Formula, Symmetry, System, Method, Formation energy [eV]
tetragonal MnOs2O6, "P4_2/mnm, No. 136", "neutral vacant Mn site, Mn-rich", ML-r2SCAN+U, 4.5
orthorhombic RaGd2O4, "Pnma, No. 62", "neutral vacant Ra site, Ra-rich", ML-DFT-r2SCAN, 7.4
triclinic Y3GaO6, "P-1, No. 2", "neutral vacant O site, O-rich", ML-DFT-r2SCAN, 5.0
orthorhombic La4Pd3Al, "Pmm2, No. 25", "neutral vacant Al site, Al-rich", ML-DFT-r2SCAN, 1.3
Zn2Ni5Si, P4/mmm, "neutral Zn vacancy, Zn-rich", ML-DFT-r2SCAN, 1.7
NiRh2Pt2, I4/mmm, "neutral Pt vacancy, Pt-rich", ML-DFT-r2SCAN, 1.7
monoclinic Ni3SeS2, "Cc, No. 9", "neutral vacant Ni site, Ni-rich", ML-r2SCAN+rVV10, 1.1
monoclinic RbRe13O33, "C2/m, No. 12", "neutral vacant Rb site, Rb-rich", ML-DFT-r2SCAN, 2.9
orthorhombic Hg2TiO4, "Imma, No. 74", "neutral vacant O site, O-rich", ML-DFT-r2SCAN, 1.5
orthorhombic Y6Co2Sb, "Immm, No. 71", "neutral vacant Co site, Co-rich", ML-DFT-r2SCAN, 0.6
RbSr3Zr4O12, Im-3m, "neutral O vacancy, O-rich", ML-DFT-r2SCAN, 0.1
hexagonal AgBe4VO7, "P6_3mc, No. 186", "neutral vacant Ag site, Ag-rich", ML-DFT-r2SCAN, 1.0
monoclinic CdSnTe, "P2_1/m, No. 11", "neutral vacant Te site, Te-rich", ML-r2SCAN+rVV10, 2.0
AgInTe2, I-42d, "neutral Ag vacancy, Ag-rich", ML-r2SCAN+rVV10, 0.4
monoclinic Zn2Ni3O8, "C2/m, No. 12", "neutral vacant O site, O-rich", ML-DFT-r2SCAN, 1.7
orthorhombic PbSc2S4, "Pnma, No. 62", "neutral vacant S site, S-rich", ML-DFT-r2SCAN, 3.5
TaWSe4, P2/m, "neutral Ta vacancy, Ta-rich", ML-r2SCAN+rVV10, 4.3
triclinic Li5Ca3GeN5, "P1, No. 1", "neutral vacant N site, N-rich", ML-DFT-r2SCAN, 2.7
monoclinic Sr3RhZn3, "C2/m, No. 12", "neutral vacant Zn site, Zn-rich", ML-DFT-r2SCAN, 0.7
orthorhombic BaSrSi2Ag4O8, "Cmc2_1, No. 36", "neutral vacant O site, O-rich", ML-DFT-HSE06, 3.4
Zn4OTe3, P-43m, "neutral O vacancy, O-rich", ML-DFT-r2SCAN, 3.2
orthorhombic SmErFe2C4, "Amm2, No. 38", "neutral vacant Fe site, Fe-rich", ML-DFT-r2SCAN, 1.3
trigonal LaGd2Al3Pt3N3, "P3m1, No. 156", "neutral vacant N site, N-rich", ML-DFT-r2SCAN, 3.2
Ce2Sb, R-3m, "neutral Sb vacancy, Sb-rich", ML-r2SCAN+rVV10, 4.4
monoclinic CaBrTaO5, "C2/c, No. 15", "neutral vacant Ca site, Ca-rich", ML-DFT-r2SCAN, 9.7
orthorhombic TiNbSn, "Cmcm, No. 63", "neutral vacant Ti site, Ti-rich", ML-DFT-r2SCAN, 1.9
BaCa4O5, I4/m, "neutral O vacancy, O-rich", ML-DFT-r2SCAN, 6.7
Sr10Y6In4Ga5, P1, "neutral Sr vacancy, Sr-rich", ML-DFT-r2SCAN, 1.1
Gd2O3, Ia-3, "neutral O vacancy, O-rich", ML-DFT-r2SCAN, 6.9
Li3TaO4, P-43m, "neutral Li vacancy, Li-rich", ML-DFT-r2SCAN, 5.7
orthorhombic TiMnSi2, "Immm, No. 71", "neutral vacant Ti site, Ti-rich", ML-DFT-r2SCAN, 3.3
hexagonal KPd, "P6_3/mmc, No. 194", "neutral vacant K site, K-rich", ML-DFT-r2SCAN, 1.1